Sc₁₅Al₅Co₃Rh₂(010) surface [C2/m] was studied in ML-DFT (r2SCAN), where its work function equals 3.52 eV. Within ML-r2SCAN+rVV10, Ba₂Cd₂InAsP₂ [P-1] is found to have a hole mass of 0.56 m_e. Within ML-r2SCAN+rVV10, O₁₄H₁₈Br₂HgN₂ [P-1] is found to have a mean electron mass of 1.60 m_e. Within ML-r2SCAN+rVV10, In₄Si₃GeAs₂S₆ [C2/c] is found to have an energy of formation of -0.46 eV/atom.